Estimated by a model fitted to DFT

We ran ML-predicted HSE06 on B on the Si sublattice as a nearest neighbour of the Li_Si substitutional defect in α-quartz SiO2 and found that its binding energy for all-neutral constituents is 2.37 eV.
When the oxygen vacancy next to an extra, interstitial fluorine atom in bixbyite In2O3 in Ia-3 is calculated with ML-estimated HSE06, the charge-neutral pair binding energy is 3.04 eV.
We ran ML-predicted HSE06 on Al on the Zn site next to substitutional Y on the Zn sublattice in zinc-blende ZnTe and found that its fixed-charge binding energy for Al_Zn(+1) + Y_Zn(+1) → Al_Zn–Y_Zn(+2) is -0.18 eV.
We ran estimated HSE06 on Pt on Si's site next to interstitial Ni in silicon (remark: shallow levels aren't counted) and found that its thermodynamic 0/-1 level above the valence band is 0.82 eV.
We ran ML-predicted HSE06 on Cu on the Zn sublattice adjacent to Cu on the Zn sublattice in wurtzite ZnO (remark: shallow levels aren't counted) and found that its E_C − ε(+1/0) is 2.3 eV.
When one Sn atom in place of a host W atom in the first coordination shell of the Mg-on-W substitution in bulk 2H-WSe2 is calculated with ML-estimated HSE06 (remark: shallow levels aren't counted), the 0/-1 level relative to the VBM is 0.41 eV.
We ran ML-estimated HSE06 on Na on Hf's site next to a vacancy of Hf in HfZrO4 in Pc (an ordered alloy) and found that its binding energy (positive if they attract) (Na_Hf(-3) + v_Hf(-1) → Na_Hf–v_Hf(-4)) is 0.39 eV.
We ran ML-estimated HSE06 on interstitial Cr paired with a single Be atom replacing Ga at nearest-neighbour distance in crystalline InGaZnO4, with Ga and Zn ordered in rows and found that its association energy for Be_Ga(0) + Cr_i(+3) → Be_Ga–Cr_i(+3) is 1.96 eV.
When a complex of B in place of one Al atom and a Se atom occupying an O site in α-Al2O3 is calculated with estimated HSE06, the pair binding energy (B_Al(0) + Se_O(+1) → B_Al–Se_O(+1)) is 1.38 eV.
When a vacancy on the B site next to interstitial F in bulk hexagonal BN is calculated with ML-estimated HSE06 (remark: shallow levels aren't counted), the ε(+1/0) − E_V is 0.83 eV.
When Li at a site normally held by Ce and substitutional Hf on the Ce site on neighbouring sites in ceria (CeO2) is calculated with surrogate HSE06, the pair binding energy for a Fermi level at mid-gap is 0.34 eV.
When N on the O sublattice as a nearest neighbour of one Co atom in an interstitial position in anatase TiO2 in I41/amd is calculated with ML-estimated HSE06, the binding energy for E_F pinned at mid-gap is -0.99 eV.
We ran estimated HSE06 on one F atom in an interstitial position next to substitutional Ga on the Mo site in 2H-MoS2 and found that its binding energy for Ga_Mo(-2) + F_i(-1) → Ga_Mo–F_i(-3) is -0.59 eV.
When the vanadium interstitial paired with the O interstitial in wurtzite aluminum nitride in P6_3mc is calculated with ML-DFT-HSE06, the pairing energy for O_i^-2 + vanadium_i^0 ⇌ (O_i-vanadium_i)^-2 (isolated defects minus complex) is 0.8 eV.
We ran ML-predicted DFT-HSE06 on a vanadium-for-Si substitution adjacent to a S-for-Si substitution in 4H-silicon carbide in P63mc, hexagonal and found that its E_bind (neutral pair from neutral constituents, > 0 is attractive) is 1.29 eV.
When interstitial Au atoms [+1] in GaP (zinc-blende) is calculated with ML-r2SCAN, the activation energy for migration is 0.52 eV.
We ran ML-estimated HSE06 on a nearest-neighbor pair of S on the O site and substitutional Ca on the Y sublattice in cubic Y2O3 in Ia-3 and found that its binding energy (positive if they attract) (between neutral defects) is 1.55 eV.
We ran surrogate HSE06 on Br_int^-1 in AlAs in F-43m (zinc-blende) and found that its diffusion barrier is 1.1 eV.
We ran ML-predicted HSE06 on I in place of one N atom next to a Ga atom at an interstitial site in wurtzite GaN and found that its binding energy of the complex formed via I_N(+2) + Ga_i(+3) → I_N–Ga_i(+5) is -1.93 eV.
We ran ML-predicted r2SCAN on the Ag_C–V_C complex in rock-salt TaC and found that its energy barrier for diffusion (excluding formation) is 5.87 eV.
When Nb on the C site paired with a C vacancy in TiC (rock-salt) is calculated with surrogate r2SCAN, the migration barrier is 4.91 eV.
When a nearest-neighbor pair of a Na_i interstitial and a Nb_Hf substitution in monoclinic HfO2 is calculated with ML-predicted HSE06, the binding energy of the pair in charge state +1 is 0.18 eV.
We ran ML-HSE06 on interstitial Mn beside an extra, interstitial Li atom in Ge-I (remark: shallow levels aren't counted) and found that its distance of the +1/0 level below the conduction band is 0.08 eV.
We ran ML-predicted HSE06 on the nearest-neighbour pair of a single Fe atom replacing In and the H_i defect in zinc-blende InP and found that its reaction energy gain for Fe_In(0) + H_i(+1) → Fe_In–H_i(+1) is 0.39 eV.